Neural-network predictions for known or invented materials

* SrZnAl3 (Cmcm): ML-r²SCAN αs (opaque sample) 40 %
* Ba1 Pt1 Te1 (No. 194): ML-r2SCAN+rVV10 αs (opaque sample) 63 %
* Ga1 P4 Te7 (No. 164): ML-r2SCAN+rVV10 αs (opaque sample) 34 %
* Sc3SiC3 (Cmcm): ML-r²SCAN αs (opaque sample) 61 %
* Al3 Hf1 Ir2 S1 Zr2 (No. 38): ML-r²SCAN αs (opaque sample) 45 %
* Ti2Al7Ga4Ag (P2/m): ML-r²SCAN αs (opaque sample) 35 %
* Ga4 Ir15 Sc3 Si2 (No. 7): ML-r²SCAN αs (opaque sample) 41 %
* As1 C1 In2 Ti4 (No. 164): ML-r²SCAN αs (opaque sample) 47 %
* P2 Pd1 Sn1 (No. 6): ML-r²SCAN αs (opaque sample) 49 %
* C3 La2 W2 (No. 12): ML-r²SCAN αs (opaque sample) 49 %
* B10 Co1 Lu2 (No. 2): ML-r²SCAN αs (opaque sample) 56 %
* Sc14Al8Pd6Au7 (I-42d): ML-r²SCAN αs (opaque sample) 44 %
* In1 Ru6 V5 (No. 71): ML-r²SCAN αs (opaque sample) 38 %
* CoRuSn (F-43m): ML-r²SCAN αs (opaque sample) 39 %
* NbNiP8 (P-31c): ML-r²SCAN αs (opaque sample) 47 %
* Pd4PtBi (C2/m): ML-r²SCAN αs (opaque sample) 33 %